According to ML-r²SCAN+U, AsLiNpO6 (P21/c) (remark: without LO-TO splitting) has a highest Γ-point phonon frequency of 932 cm⁻¹.
According to ML-r²SCAN+rVV10 with HSE06 band edges, P-3m1 La2O2Se(0001)/Fm-3m BaS(100) has a VBO (La2O2Se − BaS) of 0.4 eV.
According to ML-r2SCAN, the (011) surface of PbAs (Pmma) has a work function φ of 4.2 eV.
At the ML-r²SCAN on a learned potential's paths level, migration of the O vacancy in ordered Hf0.25Zr0.75O2 (P1) (ion charge: -2, path: the easiest) shows an activation energy for migration of 0.6 eV.
According to ML-r2SCAN, the (110) face of MnRb2Te2 (Ibam) has an E_surf of 0.2 J/m^2.
According to ML-r²SCAN with HSE06's shift, amorphous Ge25Te37S38 (remark: a learned potential made the glass; this method failed a lab check) has an estimated band gap energy by the Tauc method of 1.0 eV.
According to ML-r²SCAN+rVV10, Cl4I2In16Pt11 (P4212) has a ΔHf of -0.6 eV atom⁻¹.
At the ML-r2SCAN level, Cd-doped Ta at 550 K shows a Gibbs energy of GB segregation of -0.4 eV.